# Estimates from a network trained on simulations for real and hypothetical materials

Calculations on a TaN contact to β-Ga2O3(100) with ML-r2SCAN with HSE06 band edges (remark: this method failed a lab check) yield a Schottky barrier Φn of 0.2 eV. With ML-r2SCAN with HSE06 band edges, we obtain for Pr on the Li site (Pr_Li) in lithium rubidium molybdate (Cc) (remark: further charges may be stable; 4f levels left out) an E(0/-) - E_VBM of 5.7 eV. Calculations on the (110) surface of Na2MgSnS4 (I-4) with ML-RPBE yield a ΔE_H (RPBE) of 0.6 eV. With ML-r2SCAN+rVV10, we obtain for a bilayer of TaIrTe4 (remark: this method failed a lab check) a work of separation W_sep of 0.35 J/m^2. Calculations on the Cu3Au(111)/ScB2(10−11) interface with ML-r2SCAN+rVV10 (remark: this method failed a lab check) yield a W_sep of 2.9 J/m^2. Calculations on cubic Na2Te(111) grown on trigonal HfS2(0001) with ML-r2SCAN+rVV10 with HSE06 band edges yield a valence band offset Ev(film) − Ev(substrate) of 1.4 eV. With ML-HSE, we obtain for N on the O site (N_O) in aluminum orthophosphate (P3_121) (remark: further charges may be stable) an E(0/-) - E_VBM of 3.6 eV. Calculations on NdZn2 (Imma) with ML-r²SCAN yield an electron-phonon resistivity at 300 K of 69 μΩ·cm. Calculations on a-W–B–P (6 at.% W, 22 at.% B and 72 at.% P) with ML-r²SCAN (remark: a learned potential made the glass; the modulus is about 15% above a fully relaxed glass's) yield an elastic modulus (E) of 84 GPa. With ML-GGA-PBEsol, we obtain for niobyl arsenate (R3m) a compression modulus of 89 GPa. With ML-r2SCAN+rVV10 with HSE06 band edges, we obtain for tetragonal SrMoO4(001) grown on cubic MgO(100) a valence band offset Ev(film) − Ev(substrate) of -1.7 eV. Calculations on Ga0.0625In0.9375As/InP on GaSb(001) with ML-HSE06+SOC (remark: this method failed a lab check) yield a conduction band offset Ec(second layer) − Ec(first layer) of 0.5 eV.